Surrogate-model predictions

According to ML-estimated HSE06, the Ca_Al-Fe_Al complex in corundum (Al2O3) (remark: shallow levels aren't counted) has a depth of the +1/0 level below the CBM of 7.14 eV.
At the estimated r2SCAN level, Se migration by the interstitial mechanism in BAs [F-43m] (zinc-blende, charge +2) shows a migration barrier of 1.99 eV.
At the ML-predicted HSE06 level, the Li_W-Te_S pair in bulk 2H-WS2 shows a reaction energy gain for Li_W(-2) + Te_S(0) → Li_W–Te_S(-2) of 0.63 eV.
According to estimated HSE06, Si on Ge's site next to interstitial Na in rutile GeO2 [P42/mnm] has a Fermi-level-dependent binding energy at the valence band's top of 0.09 eV.